{"compound": "SrCaMgAs2", "space_group": "Cmc21", "method": "ML-HSE", "predicted energy band gap [eV]": 1.62}